- rhombohedral Na<sub>2</sub>CaGeBr<sub>6</sub> (space group R3): ML-r2SCAN+rVV10 hole mass (along c) 3.8 m_e
- monoclinic C<sub>7</sub>H<sub>19</sub>Cl<sub>2</sub>N<sub>3</sub>OCuS (space group Cc): ML-r2SCAN+SOC conduction spin splitting coefficient α 0.0688 eV Å